Values estimated by a neural network (not simulated directly)

ML-r2SCAN meta-GGA gives RbAcHo2HgH9O10 (space group P21) a low-frequency dielectric constant of 10.4.
ML-r2SCAN with HSE06 band edges predicts that the TaIr/α-Ga₂O₃ (112̄0) metal-semiconductor junction (remark: this method failed a lab check) has a Schottky barrier to the conduction band of 0.58 eV.
ML-r2SCAN meta-GGA predicts that Ti₅NiO₁₁ (space group No. 36) has a heat of formation of -3.06 eV/atom.
an ML model of a dielectric-dependent hybrid+SOC predicts that a SrSnO₃/K₀.₅Ag₀.₅Ta₀.₇₅Sb₀.₂₅O₃ heterostructure on a (001) LaAl₀.₇₅Ga₀.₂₅O₃ substrate (remark: this method failed a lab check) has an Ec(K₀.₅Ag₀.₅Ta₀.₇₅Sb₀.₂₅O₃) - Ec(SrSnO₃) of -0.40 eV.
ML-r2SCAN meta-GGA gives Ga₁₆Rh₄Ba₃ (space group No. 10) a heat of formation of -0.54 eV/atom.
ML-r2SCAN meta-GGA gives Sc₄NPo₃ (space group No. 65) an incompressibility of 67 GPa.
ML-r2SCAN+rVV10 with HSE06 band edges gives Au(001) on BaSO4(001) (baryte structure) a Schottky barrier to the conduction band of 4.77 eV.
ML-r2SCAN meta-GGA gives Cu₅Zn₇ScZr (space group No. 194) a rigidity modulus of 56 GPa.
ML-r2SCAN meta-GGA gives the (100) Sr₂SiSe₄ surface (space group No. 62) an ionization potential (IP) of 5.16 eV.
ML-HSE06 hybrid DFT predicts that a native hafnium interstitial (Hfᵢ) in Hf₃Sc₄O₁₂ (space group No. 2) (remark: further charges may be stable) has a (0/-1) thermodynamic transition level above the valence band edge of 5.40 eV.
an ML model of the study of adsorption in HSE06 (starting from r2SCAN's structures) gives the (112̄0) Sc₄CrSi₂B₆Pt₃ surface (space group No. 187) a CO adsorption energy (HSE06) of -2.02 eV.
ML-r2SCAN+rVV10 gives Au(001) on ZnF2(100) (rutile structure) (remark: this method failed a lab check) a work of separation (WoS) of 0.39 J/m2.
ML-HSE06 hybrid DFT gives Al₆Pd₂₀Mg₃ (space group No. 216) a predicted electronic band gap of 0.00 eV.
ML-r2SCAN meta-GGA gives the (0001) surface of ScHf2N (space group R3m) a surface energy γ of 1.79 J/m2.
ML-r2SCAN+rVV10 gives the Pt₃Ge (112) (I4/mcm)/CaTe (100) (Fm3̄m) interface (remark: this method failed a lab check) a work of interfacial separation of 1.41 J/m2.
ML-r2SCAN+rVV10 predicts that the AlP (110) (F4̄3m)/NbPd₃ (001) (I4/mmm) interface (remark: this method failed a lab check) has a work of interfacial separation of 2.99 J/m2.